Surrogate-model predictions

formula, space group, system, method, remark, result
GaP, No. 216, "Co_i migration, zinc-blende, q=+1", surrogate DFT-HSE06, -, migration barrier 0.72 eV
bixbyite In2O3, No. 206, nearest-neighbor N_O–Cu_i pair, ML-DFT-HSE06, shallow levels aren't counted, (2+/4+) thermodynamic transition level below the conduction band edge 1.85 eV
monoclinic Ga2O3, -, nearest-neighbor Cu_Ga–Mn_i pair, ML-predicted DFT-HSE06, -, E_b (positive = bound) for (Cu_Ga-Mn_i)⁺ formed from Cu_Ga⁻ + Mn_i²⁺ 2.25 eV
2H-MoS2, P63/mmc, In on Mo's site next to interstitial H, ML-predicted DFT-HSE06, -, E_b (positive = bound) for neutral pair from neutral constituents 1.66 eV
ZnS, No. 216, "Ru_i migration, zinc-blende, q=+4", ML-DFT-r2SCAN, -, migration barrier 1.55 eV
ZrHfO4, No. 7, "nearest-neighbor S_O–Sc_Hf pair, ordered alloy", ML-predicted DFT-HSE06, shallow levels aren't counted, (+/3+) thermodynamic transition level above the valence band edge 1.83 eV
CaF2, Fm-3m, Sr on Ca's site next to Ta on Ca's site, ML-estimated DFT-HSE06, shallow levels aren't counted, (2-/-) thermodynamic transition level above the valence band edge 8.94 eV
BeO, No. 186, "W_i migration, wurtzite, q=+2", estimated DFT-r2SCAN, -, migration barrier 2.3 eV
TaN, No. 187, "diffusion of N-site Mn via N vacancies, WC-type", ML-predicted DFT-r2SCAN, -, migration barrier 4.76 eV
diamond cubic Si, -, nearest-neighbor Pd_Si–O_i pair, ML-predicted DFT-HSE06, -, E_b (positive = bound) for (Pd_Si-O_i)⁺ formed from Pd_Si⁺ + O_i⁰ 0.36 eV
alpha-quartz SiO2, -, nearest-neighbor I_O–Sn_Si pair, ML-estimated DFT-HSE06, -, E_b (positive = bound) for (I_O-Sn_Si)³⁺ formed from I_O²⁺ + Sn_Si⁰ + h⁺ 1.29 eV
diamond-cubic Ge, -, nearest-neighbor Ga_Ge–Pt_Ge pair, ML-estimated DFT-HSE06, shallow levels aren't counted, acceptor ionization energy (-/0) 0.33 eV
cubic CeO2, -, nearest-neighbor Hf_Ce–In_Ce pair, ML-estimated DFT-HSE06, -, E_b (positive = bound) for (Hf_Ce-In_Ce)⁺ formed from Hf_Ce⁺ + In_Ce⁰ 0.6 eV
4H-SiC, -, nearest-neighbor Pt_Si–Ru_C pair, ML-estimated DFT-HSE06, -, E_b (positive = bound) for (Pt_Si-Ru_C)²⁻ formed from Pt_Si²⁻ + Ru_C⁰ 2.65 eV
ZB GaAs, -, nearest-neighbor C_As–In_Ga pair, ML-predicted DFT-HSE06, -, E_b (positive = bound) for Fermi level in the middle of the gap 0.07 eV
alpha-Al2O3, -, nearest-neighbor Be_Al–Sn_Al pair, ML-DFT-HSE06, shallow levels aren't counted, (2-/0) thermodynamic transition level above the valence band edge 6.26 eV
monoclinic ZrO2, No. 14, nearest-neighbor Ge_Zr–Si_O pair, estimated DFT-HSE06, shallow levels aren't counted, (2-/0) thermodynamic transition level above the valence band edge 3.41 eV
MgO, No. 225, nearest-neighbor C_O–Cu_i pair, estimated DFT-HSE06, -, E_b (positive = bound) for Fermi level at the conduction band minimum 1.07 eV
ZnTe, F-43m, C on Zn's site next to a vacancy of Te, ML-estimated DFT-HSE06, -, E_b (positive = bound) for neutral pair from neutral constituents 1.04 eV
AlN, P63mc, "Mn migration by the interstitial mechanism, wurtzite, charge 0", ML-estimated DFT-HSE06, -, migration barrier 1.18 eV
GeO2, No. 136, "Ga_i migration, rutile, q=+1", ML-DFT-r2SCAN, -, migration barrier 0.55 eV
zincblende ZnSe, No. 216, nearest-neighbor N_Se–Nb_Zn pair, surrogate DFT-HSE06, -, E_b (positive = bound) for Fermi level in the middle of the gap 0.82 eV
α-SnO, -, nearest-neighbor Cu_Sn–In_Sn pair, ML-estimated DFT-HSE06, shallow levels aren't counted, (2-/-) thermodynamic transition level above the valence band edge 0.5 eV
2H-WSe2, P63/mmc, I on Se's site next to P on W's site, ML-predicted DFT-HSE06, -, E_b (positive = bound) for (I_Se-P_W)⁰ formed from I_Se⁺ + P_W⁻ 0.68 eV
antiferrodistortive TiSrO3, -, nearest-neighbor F_O–Mn_i pair, ML-predicted DFT-HSE06, shallow levels aren't counted, (3+/4+) thermodynamic transition level above the valence band edge 1.51 eV
Si2N2O, Cmc21, I on N's site next to interstitial Cu, ML-DFT-HSE06, shallow levels aren't counted, (-/+) thermodynamic transition level above the valence band edge 4.72 eV
ferroelectric orthorhombic HfO2, -, nearest-neighbor Nb_Hf–Ti_Hf pair, surrogate DFT-HSE06, shallow levels aren't counted, (5-/4-) thermodynamic transition level above the valence band edge 6.01 eV
wurtzite GaN, -, nearest-neighbor I_N–C_i pair, ML-predicted DFT-HSE06, -, E_b (positive = bound) for (I_N-C_i)⁴⁺ formed from I_N²⁺ + C_i²⁺ -1.96 eV
rutile SnO2, -, nearest-neighbor C_O–Mn_Sn pair, ML-DFT-HSE06, shallow levels aren't counted, (5+/6+) thermodynamic transition level above the valence band edge 0.21 eV
La2O3, No. 164, "diffusion of O-site P via O vacancies, hexagonal, q=+1", ML-DFT-HSE06, -, migration barrier 1.45 eV
beta-Si3N4, No. 176, nearest-neighbor Li_Si–Mg_Si pair, ML-estimated DFT-HSE06, -, E_b (positive = bound) for (Li_Si-Mg_Si)⁴⁻ formed from Li_Si²⁻ + Mg_Si²⁻ -1.48 eV
wurtzite ZnO, P63mc, B on Zn's site next to a vacancy of O, ML-DFT-HSE06, -, E_b (positive = bound) for Fermi level at the valence band maximum -0.05 eV